Surrogate-model predictions

Formula, Symmetry, Case, Method, "Binding energy of the complex (Ga_Zn^{•} + W_In^{•} -> (Ga_Zn–W_In)^{••}, positive means attraction) [eV]"
indium gallium zinc oxide (InGaZnO4), "P2/m, #10", "Ga_Zn-W_In complex, ordered alloy", ML-hybrid DFT (HSE06), -0.35